Estimates, from a fitted model

For each compound: ML-estimated band gap [eV]; ML-estimated formation enthalpy [eV/at.]; ML-estimated melting point [K]; ML-estimated atomic volume [Å³]
In0.1SePb0.9 0.35, -0.50, 1200, 28.5
KGdO2 [I41/amd, no. 141] 5.4, -3.0, 2100, 16.64
Mn0.8Ba0.2Te 1.3, -0.8, 1400, 29.7
Pb0.0192Al0.6208In0.13B0.23N 3.9, -1.2, 2000, 10.34
CsPb2Cl0.82Br4.18 3.8, -1.3, 730, 33.5
Na3MoBrO4 4.5, -2.1, 1000, 17.52
Sr(OH)Br 5.8, -2.2, 980, 19.29
Ga1.93Sn0.07O3 4.9, -2.2, 1900, 10.61
CoH8S4Br2 2.9, -0.37, 470, 15.41
SnCl1.2Te0.8 1.8, -0.70, 620, 30.3
NdSrGe2S6 [Pmc21, no. 26] 2.5, -1.4, 1300, 23.1
K2O0.95S0.05 2.4, -1.3, 1000, 22.9
Ba3.4Pd0.6TiP4 0.80, -1.2, 1700, 27.7
Ca6LaCd3In4P11 1.3, -0.8, 1400, 23.3
Fe5PbS6O24 3.2, -1.6, 1100, 12.43
SrGa2S4 4.0, -1.4, 1400, 23.6
Gd1.88Al0.12TeO2 2.3, -3.2, 2100, 19.44
CdLaBrO2 3.8, -2.5, 1600, 18.66
Hg3PO4Br 3.0, -1.3, 840, 16.96
Si0.84Sn0.16O2 6.2, -2.9, 1500, 12.96
Zn0.95In0.05S 3.5, -1.0, 1800, 20.1
LiIn2AgS4 2.4, -0.8, 1200, 23.3
Ag0.25Cu1.75GeTe3 0.37, -0.14, 860, 26.7
BaNa2Te2 3.0, -1.5, 1300, 35.7
Cu12P4S13 2.2, -0.32, 1000, 17.63
MgZnTe2 2.7, -0.8, 1300, 30.5
Na3PW3O13 3.7, -2.3, 1100, 13.19
Na4(OH)3Br 5.0, -1.5, 750, 15.09
HgNa0.06O2Rb1.94 3.1, -1.2, 920, 24.1
Sc0.95Mn0.05ClO 4.6, -3.3, 1700, 17.68
GdP4HO12 7.5, -2.6, 1100, 12.49
CoH2C2N3.88B0.12 3.5, 0.05, 690, 11.14